Neural-network predictions for materials that may not exist (not calculations)

When hexagonal Zn (0001) deposited on zinc-blende AlSb (100) is calculated with ML-r²SCAN+rVV10 (remark: this method failed a lab check), the W_sep is 0.91 J/m^2.

We ran ML-HSE06 + SOC on an In0.0625Al0.9375As0.4375P0.5625/Si0.125Ge0.875 heterostructure on GaAs(001) (remark: this method failed a lab check) and found that its valence-band offset (In0.0625Al0.9375As0.4375P0.5625 minus Si0.125Ge0.875) is -1.27 eV.